Estimated by a model fitted to DFT

## perovskite yttrium scandate (001)/tetragonal copper gallium diselenide (110) interface
ML-r2SCAN+rVV10 results
work of separation: 1.27 J m⁻²

## cobalt aluminide (110) on top of rutile-type germanium dioxide (101)
ML-r2SCAN+rVV10 results
remark: this method failed a lab check: a work of adhesion's change between two substrates
work of separation: 2.29 J m⁻²

## hexagonal dysprosium(0001)/cubic potassium bromide (110) interface
ML-r2SCAN+rVV10 results
remark: this method failed a lab check: work of separation
work of separation: 0.5 J m⁻²

## P-31m Ta2N(10-10) on R-3c TeO3(01-12)
ML-r2SCAN+rVV10 results
remark: this method failed a lab check: work of separation
work of separation: 7.59 J m⁻²